# Estimates from a network trained on simulations for known or invented materials (not calculations)

ML-r2SCAN+rVV10 with HSE06 band edges run on orthorhombic Co2Si (001)/orthorhombic AgCuS (001) (remark: this method failed a lab check) finished: n-type barrier height = 0.76 eV